ML estimates for real and hypothetical materials (not simulated directly).

Within ML-r2SCAN, Sc7AsS5 (Cmcm) is found to have a ħω_p of 2.4 eV.